compound, symmetry, system, method, remark, result
Li4Mg2Si2Sn2O11, Cmc21, Mg vacancy, ML-r2SCAN with HSE06 band edges, further charges may be stable, transition level above valence band (+1/0) 0.69 eV
2L-NaI(F₂O)₂, -, -, ML-r2SCAN+rVV10, this method failed a lab check, work of separation 0.295 J/m²